We used a machine-learned model to estimate what the named method would give for every value below; these are not calculations or measurements. Some random noise has been added.

For In on Si's site next to Pt on Si's site in diamond cubic Si (Fd-3m), we find the ML-estimated HSE06 binding energy (positive if they attract) (between neutral defects) to be 0.8 eV.
If ML-estimated HSE06 is used for substitutional tantalum on the germanium site complexed with vanadium at an interstitial site in zinc-blende Si0.5Ge0.5 (atomically ordered alloy), the resulting binding energy of the complex (isolated defects minus complex) for neutral pair from neutral constituents is about 1.4 eV.
As for the Ca_Ge-Sc_Si complex in zincblende SiGe (an ordered alloy), the association energy (neutral pair from neutral constituents, > 0 is attractive) with ML-estimated HSE06 comes out at about 2.14 eV.
The value we adopt for the ML-estimated HSE06 pairing energy (energy cost of separating the pair) for neutral pair from neutral constituents of a pair made of Zr at a substitutional site and Pd at a substitutional site in diamond cubic Si (Fd-3m, No. 227) is 2.26 eV.
The predicted E_bind (neutral defects, positive = bound) for a rhenium substitutional complexed with cobalt in an interstitial position (Re_Si–Co_i) in silicon-I, using ML-estimated HSE06, is about 1.7 eV.
At the ML-estimated HSE06 level, the total complex binding energy (summed formation energies of the neutral constituents minus that of the neutral cluster) for the vacancy-dopant cluster Sb2S2V in silicon (Si) is 8.4 eV.
For the complex formed when the nickel interstitial joins a dopant-vacancy complex of composition Ga4V in Si-I, the attachment energy (one extra neutral interstitial joining a neutral cluster, positive if bound) expected from ML-estimated HSE06 is 1.65 eV.
At the ML-estimated HSE06 level, the incremental binding energy (separate cluster and interstitial minus the combined complex, all neutral) for the boron interstitial added to a complex of one vacancy and three Sn on adjoining lattice sites in germanium is about 5.0 eV.
System: interstitial Cu next to interstitial Nb in zinc-blende SiGe (F-43m, an ordered alloy); functional: ML-estimated HSE06; pair binding energy (> 0 is attractive) for neutral defects: 1.04 eV.
ML-estimated HSE06 puts the E_bind (neutral defects, positive means attraction) for a Re_{Si}-Pd_{Si} pair in silicon-I at about 0.6 eV.
Going by ML-estimated HSE06, the pairing energy for neutral pair from neutral constituents (positive if bound) for the vacancy–cobalt complex (V_Ge–Co_Ge) in germanium should be 1.0 eV.
What does ML-estimated HSE06 give for the binding energy of the added interstitial of interstitial molybdenum bound to a single As4V defect in diamond-cubic germanium (remark: all defects neutral)? about 1.8 eV.
If ML-estimated HSE06 is used for the (Feᵢ–Bi_Si) defect complex in elemental silicon (Si), the resulting pair binding energy for neutral defects (positive if bound) is 0.0 eV.
Estimated total binding energy (fully separated minus clustered, neutral charge states throughout) for a vacancy decorated with two Se and two Sb on adjacent substitutional sites in diamond-cubic Ge (Fd-3m) (ML-estimated HSE06): 7.34 eV.
In the case of the Mg-W pair (Mg_Ge–Wᵢ) in zinc-blende SiGe (No. 216, chemically ordered alloy), the binding energy E_b (neutral defects, energy cost of separating the pair) from ML-estimated HSE06 is about 2.4 eV.
